# Values estimated by a neural network for real and hypothetical materials (not simulated directly)

[ML-r2SCAN+SOC] In2Te5 (diindium pentatelluride) (space group C2/m): spin-splitting coefficient αCB = 0.0000 eV Å
[ML-r2SCAN+SOC] Al3AsTe3 (space group Cm): spin-splitting coefficient αCB = 0.2639 eV Å
[ML-r2SCAN+SOC] Cs2BaS2O8 (space group R-3m): spin-splitting coefficient αCB = 0.0000 eV Å
[ML-r2SCAN+SOC] Zn2HfF6 (space group P21/c): spin-splitting coefficient αCB = 0.0000 eV Å
[ML-r2SCAN+SOC] Bi8F16N2O6 (space group P21/c): spin-splitting coefficient αCB = 0.0000 eV Å
[ML-r2SCAN+SOC] Na3NpV2S6 (space group C2/m): spin-splitting coefficient αCB = 0.0001 eV Å
[ML-r2SCAN+SOC] BaTi4N6 (space group Cmcm): spin-splitting coefficient αCB = 0.0000 eV Å
[ML-r2SCAN+SOC] Nb4Al4CdNi3O16 (space group C2/c): spin-splitting coefficient αCB = 0.0000 eV Å
[ML-r2SCAN+SOC] C12Au14N2O4Zn (space group P-1): spin-splitting coefficient αCB = 0.0000 eV Å
[ML-r2SCAN+SOC] SbAsO3 (space group C2/m): spin-splitting coefficient αCB = 0.0000 eV Å
[ML-r2SCAN+SOC] K3SmU2O9 (space group R-3m): spin-splitting coefficient αCB = 0.0000 eV Å
[ML-r2SCAN+SOC] BaAu2SnOS3 (space group P1): spin-splitting coefficient αCB = 0.2384 eV Å